Compound	Space group	System	Functional	Remark	Result
Ti2Al5Si(001)	Cmmm, no. 65	-	ML-r2SCAN	-	surface energy per unit area 1.73 J m-2
Mg5Ga3(0001)	P6_3/mcm, no. 193	-	ML-r2SCAN	-	surface energy per unit area 0.70 J m-2
AsP3O9	Cc, no. 9	-	ML-r2SCAN	-	B_0 33.9 GPa
amorphous Sc88Si12 oxide	-	-	ML-r2SCAN+rVV10	a learned potential made the glass	Young's modulus 130 GPa
rutile-type IrO2(101)/cubic Cu3NbS4(100) stack	-	-	ML-r2SCAN+rVV10 with HSE06 band edges	this method failed a lab check	φ_Bn 1.32 eV
AlIr3	Pm-3m, no. 221	v(Ir) migration, path: the easiest	ML-r2SCAN on a learned potential's paths	-	activation energy for migration 2.01 eV
CrMo2F9	Cc	at 300 K	ML-r2SCAN+U	-	monoisotopic lattice thermal conductivity 4.2 W/mK
La2Se2S	Cmcm, no. 63	at 300 K	ML-r2SCAN	-	monoisotopic lattice thermal conductivity 2.10 W/mK
Al4Si4PdSb3	P-43m	neutral Sb vacancy, Sb-rich	ML-r2SCAN	-	formation energy E_f 2.03 eV
Ca3PtN	Pnma, no. 62	-	ML-r2SCAN	-	estimated E_gap 0.00 eV
AlAs1−xSbx (x = 0.1875)/Al0.0625Ga0.9375As0.8125Sb0.1875 interface, pseudomorphic on GaAs(001)	-	-	ML-HSE06 + SOC	this method failed a lab check	conduction band offset ΔE_c (positive if lower in AlAs0.8125Sb0.1875) 0.04 eV
SrxPb1−xHfO3 (x = 0.5)/YInO3 interface, pseudomorphic on Ba0.5Pb0.5TiO3(001)	-	-	an ML model of a dielectric-dependent hybrid + SOC	this method failed a lab check	conduction band offset ΔE_c (positive if lower in Sr0.5Pb0.5HfO3) 0.37 eV
RbNa2BO3	Pmmn, no. 59	v(Rb) migration, ion charge: 2, path: the easiest	ML-HSE06 on a learned potential's paths	-	activation energy for migration 0.42 eV
melt-quenched amorphous Si0.67Al0.25Ba0.08O1.795	-	-	ML-r2SCAN with HSE06's shift	a learned potential made the glass; this method failed a lab check	estimated Tauc optical gap 6.69 eV
SeC2(111)	C2/c, no. 15	from the bulk band edges	ML-HSE06	-	valence band maximum below the vacuum level 6.02 eV
melt-quenched amorphous Sn0.08Sb0.18Se0.74	-	-	ML-r2SCAN+rVV10	a learned potential made the glass	gravimetric density 4.91 g/cm^3